A fitted model's guesses for possibly hypothetical materials:

At the ML-vdW-DF-cx level, Be1 Ce1 Sb2 (I-42d, #122) shows a predicted VBM–CBM gap of 0.0 eV.

At the ML-DFT-r2SCAN level, the (11-1) surface of Sc2Mn7 (P1) shows a work function Φ of 3.5 eV.

At the ML-r2SCAN+rVV10 with HSE06 band edges level, Pmn21 Cu2ZnSiS4(010) on R-3c Al2O3(01-12) shows a valence band discontinuity ΔEv (positive if higher in the film) of 2.6 eV.

At the ML-r2SCAN+D3 level, amorphous Si26Se74 (remark: a learned potential made the glass) shows an E_form of -0.3 eV atom⁻¹.